* ZnxCd1−xSe (x = 0.375)/Zn0.25Cd0.625Mg0.125S heterojunction on Si(001): ML-HSE06 + SOC (remark: this method failed a lab check) band offset VBM(Zn0.375Cd0.625Se) − VBM(Zn0.25Cd0.625Mg0.125S) 0.86 eV
* AlxGa1−xAs (x = 0.5)/In0.3125Ga0.6875As0.3125P0.6875 heterojunction on GaAs(001): ML-HSE06 + SOC (remark: this method failed a lab check) band offset VBM(Al0.5Ga0.5As) − VBM(In0.3125Ga0.6875As0.3125P0.6875) -0.01 eV
* Ge/In0.6875Al0.3125P on InP(110): ML-HSE06 + SOC (remark: this method failed a lab check) band offset VBM(Ge) − VBM(In0.6875Al0.3125P) 1.14 eV
* indium arsenide/InxAl1−xP (x = 0.875) heterojunction on InP(001): ML-HSE06 + SOC (remark: this method failed a lab check) band offset VBM(InAs) − VBM(In0.875Al0.125P) 0.62 eV
* InAs1−xPx (x = 0.5)/gallium antimonide heterojunction on GaAs(110): ML-HSE06 + SOC (remark: this method failed a lab check) band offset VBM(InAs0.5P0.5) − VBM(GaSb) -1.00 eV
* Ge1−xSnx (x = 0.0625)/Hg0.4375Zn0.5625S0.875Se0.0625Te0.0625 heterojunction on In0.375Ga0.625As(001): ML-HSE06 + SOC (remark: this method failed a lab check) band offset VBM(Ge0.9375Sn0.0625) − VBM(Hg0.4375Zn0.5625S0.875Se0.0625Te0.0625) 1.25 eV
* AlSb/In0.3125Ga0.6875P on Al0.8125Ga0.1875As(001): ML-HSE06 + SOC (remark: this method failed a lab check) band offset VBM(AlSb) − VBM(In0.3125Ga0.6875P) 1.05 eV
* In0.6875Ga0.3125P/In0.125Al0.1875Ga0.6875As on In0.375Al0.625As(001): ML-HSE06 + SOC (remark: this method failed a lab check) band offset VBM(In0.6875Ga0.3125P) − VBM(In0.125Al0.1875Ga0.6875As) -0.36 eV